| Formula | Functional | Remark | n-SBH [eV] |
|---|---|---|---|
| AlGaAs2(001) with an Y2Au overlayer | ML-r2SCAN with HSE06 band edges | this method failed a lab check | 0.44 |
| Si(001) with a MgY overlayer, with interfacial Cl | ML-r2SCAN with HSE06 band edges | this method failed a lab check | 0.20 |